Crystal; Symmetry; Method; Result
SrCaSn3Pb3O8; P-3m1, #164; ML-r2SCAN meta-GGA; r2SCAN high-frequency relative permittivity 5.44
AuCrF7; P1; ML-PBEsol+U; high-frequency dielectric constant 3.47
Ti7Al16PdO40; Cmcm, #63; ML-r2SCAN meta-GGA; high-frequency dielectric constant 4.15
Ba2Ge4Te3Se7; F-43m, #216; ML-r2SCAN meta-GGA; high-frequency dielectric constant 7.21
Cs4Zr5O12; R-3m, #166; ML-r2SCAN and r2SCAN+rVV10; high-frequency dielectric constant 3.72
Ac2La4S9; P-1; ML-r2SCAN meta-GGA; high-frequency dielectric constant 5.90
CaAl3In2GaSnN8; Pc, #7; ML-r2SCANh; high-frequency dielectric constant 5.09
CuSiAsS; R3m; ML-r2SCAN meta-GGA; high-frequency dielectric constant 10.5
FrRbGa2S3; I-4; ML-r2SCAN meta-GGA; high-frequency dielectric constant 4.53
Cd2OF2; I41/amd, #141; ML-HSE06 hybrid DFT; high-frequency dielectric constant 3.01
Tl3FeF6; P21/c, #14; ML-r2SCAN+U and HSE06; high-frequency dielectric constant 3.20
Rb2KHgF6; P-3, #147; ML-HSE06 hybrid DFT; high-frequency dielectric constant 2.36
Cs4NpF10; I4/m; ML-HSE06 hybrid DFT; high-frequency dielectric constant 2.35
Ca2Ta4Nb2VO17; P-1, #2; ML-HSE06 hybrid DFT; high-frequency dielectric constant 5.41
Sr2CaMoO6; C2/m, #12; ML-HSE06 hybrid DFT; high-frequency dielectric constant 4.05
Co6OF11; Cm, #8; ML-r2SCAN+U and HSE06; high-frequency dielectric constant 2.68
La5In2Bi3Te6S9; C2/m, #12; ML-HSE06 hybrid DFT; high-frequency dielectric constant 9.2
NaLiBr2O6; P213, #198; ML-HSE06 hybrid DFT; high-frequency dielectric constant 2.66
SiAs4S8; F-43m; ML-HSE06 hybrid DFT; high-frequency dielectric constant 9.4
Na4Ga3Si3O12Br; P-43n, #218; ML-r2SCAN meta-GGA; high-frequency dielectric constant 2.36
CrCuS2; Pbca; ML-HSE06 hybrid DFT; high-frequency dielectric constant 9.8
KAg2PS4; I-42m, #121; ML-r2SCAN and r2SCAN+rVV10; high-frequency dielectric constant 5.37
K2PrSbS4; Cm; ML-HSE06 hybrid DFT; high-frequency dielectric constant 5.33
monoclinic potassium lutetium double tungstate; -; ML-r2SCAN meta-GGA; r2SCAN high-frequency relative permittivity 4.10